# ML estimates for known or invented materials

[ML-r2SCAN+U] K2Si2O5 (potassium disilicate) [I4/m, #87]: formation energy from the elements = -2.77 eV atom⁻¹
[ML-r²SCAN] ZrNi3 contact on 6H-SiC(0001): specific interfacial energy = 1.31 J m⁻²
[ML-r²SCAN] MgSb2 [Imm2, #44]: estimated energy band gap = 0.50 eV
[ML-r2SCAN+U] Fr2EuBr4 [I4/mmm]: estimated energy band gap = 1.20 eV
[ML-r2SCAN+rVV10] monoclinic B4C(010)/cubic CdS(100), coincidence cell 2 (remark: this method failed a lab check): work of separation = 2.52 J m⁻²
[ML-r²SCAN] PtIn2 contact on c-BN(001): specific interfacial energy = 5.07 J m⁻²
[ML-r2SCAN+U] SrCoRuO6 [P312, #149]: estimated energy band gap = 0.27 eV
[ML-r²SCAN] BaSr2V6P12O42 (110) surface [I-42d, #122]: surface energy = 0.90 J m⁻²
[ML-r2SCAN and HSE06] NaPdRhF6 [P-31c, #163]: static dielectric constant ε0 = 5.13
[ML-HSE] La2NiO4 [Pnma, #62], Cl_{O} (remark: further charges may be stable): ε(0/1+) − Ev = 2.73 eV
[ML-r²SCAN] Ba9Sm2YTe27C6 [P-1]: formation energy from the elements = -1.01 eV atom⁻¹
[ML-r²SCAN] MgBeHfSiN4 [Pc, #7]: estimated energy band gap = 3.71 eV